Machine-learning estimates, not calculations

3C-SiC, arsenic in place of one carbon atom paired with tantalum at a silicon site by ML-predicted HSE06 → binding energy (positive if they attract) (between neutral defects) -0.15 eV
HfO2 [Pca21], hafnium interstitial beside substitutional beryllium on the hafnium sublattice by ML-predicted HSE06 → binding energy (positive if they attract) (Fermi level at the host's own trapped hole's level) 0.97 eV